Machine-learning estimates for materials that may not exist (not first-principles results):

With ML-RPBE, we obtain for a (201) slab of Y4GeSe3 (#65) an Ead of N using RPBE of 0.0 eV.

With ML-RPBE, we obtain for a (010) slab of barium aluminum silicide (BaAl2Si2) (#63) an Ead of S using RPBE of -1.6 eV.

With ML-r2SCAN meta-GGA, we obtain for a (11-21) slab of intermetallic Mo2Sn (#189) an E_ads(F) from r2SCAN of -1.6 eV.

Calculations on a (40-1) slab of intermetallic Ta3NbRu (#12) with ML-RPBE yield an Ead of H using RPBE of -0.9 eV.

With ML-RPBE, we obtain for the (010) surface of In3ZnS2 (Immm) an Ead of Cl using RPBE of -0.5 eV.

With ML-RPBE, we obtain for a (110) slab of barium lanthanum boride (Ba2LaB18) (#123) a RPBE adsorption energy of OH of -1.8 eV.

With an ML model of the study of adsorption in HSE06+D4 (starting from r²SCAN's structures), we obtain for a (31-1) slab of gold tin germanide (Au5Sn2Ge2) (#12) an energy of adsorption of hydrogen from D4-corrected HSE06 of 0.0 eV.

With an ML model of the study of adsorption in HSE06 (starting from r²SCAN's structures), we obtain for a (301) slab of intermetallic RhIr8 (#139) an energy of adsorption of CO from the Heyd–Scuseria–Ernzerhof (HSE06) functional of -2.2 eV.

Calculations on a (100) slab of yttrium tantalum oxide (YTaO4) (#15) with ML-r2SCAN meta-GGA yield an E_ads(Cl) from r2SCAN of 0.7 eV.

Calculations on a (100) slab of yttrium oxide (Y2O3) (#12) with an ML model of the study of adsorption in HSE06+D4 (starting from r²SCAN's structures) yield a HSE06-D4 adsorption energy of OH of 1.5 eV.

With ML-RPBE, we obtain for a (130) slab of ordered Ca3Ag2Sn2As1.6P2.4 (#35) an Ead of N using RPBE of 0.6 eV.

With ML-RPBE, we obtain for a (10-10) slab of intermetallic BaPt3Cu2 (#191) an Ead of O using RPBE of 0.4 eV.